Calculated results with some random noise added

Q: What does approximate HSE06 give for C on Si's site next to Zr on Si's site in α-quartz SiO2 (remark: C_Si–Zr_Si(-2) has rearranged away from the named sites; the host may rearrange around C_Si–Zr_Si(-2); some electrons of C_Si(-2) may be the host's own; the host may rearrange around C_Si(-2))?
A: The energy lowering upon pairing, C_Si(-2) + Zr_Si(0) → C_Si–Zr_Si(-2) is 2.42 eV.